## Mg0.62Al0.25Si0.13O1.25 glass
ML-r2SCAN results
remark: a learned potential made the glass
estimated electronic band gap taking tail states into account: 3.75 eV

## Si0.38Sr0.35Ta0.22Ti0.05O1.76 glass
ML-HSE06 results
remark: a learned potential made the glass
estimated electronic band gap taking tail states into account: 4.91 eV

## Ge0.83Sc0.17O1.92 glass
ML-r2SCAN results
remark: a learned potential made the glass
estimated electronic band gap taking tail states into account: 3.64 eV

## amorphous Al52Si25La23 oxide
ML-r2SCAN results
remark: a learned potential made the glass
estimated electronic band gap taking tail states into account: 4.29 eV

## amorphous As41Si5Se54
ML-HSE06 results
remark: a learned potential made the glass
estimated E_gap (excl. tail states): 2.25 eV

## As0.35Se0.3Sb0.21Te0.14 glass
ML-r²SCAN+D3 results
remark: a learned potential made the glass
estimated E_gap (excl. tail states): 1.27 eV

## Se0.44As0.32Sb0.24 glass
ML-r²SCAN+D3 results
remark: a learned potential made the glass
estimated E_gap (excl. tail states): 1.40 eV

## amorphous Al69Si13Y11Sc7 oxide
ML-HSE06 results
remark: a learned potential made the glass
estimated electronic band gap taking tail states into account: 5.43 eV

## tin scandium titanium lanthanum oxynitride glass (Sn0.78Sc0.12Ti0.06La0.04O1.78N0.094)
ML-HSE06 results
remark: a learned potential made the glass
estimated electronic band gap taking tail states into account: 3.39 eV

## La0.52Si0.38Al0.1O1.69 glass
ML-HSE06 results
remark: a learned potential made the glass
estimated electronic band gap taking tail states into account: 5.61 eV

## Te0.39As0.26Sb0.16Se0.11Ge0.08 glass
ML-r²SCAN+D3 results
remark: a learned potential made the glass
estimated E_gap (excl. tail states): 1.11 eV

## Si0.51La0.31Ta0.18O1.94 glass
ML-HSE06 results
remark: a learned potential made the glass
estimated electronic band gap taking tail states into account: 5.45 eV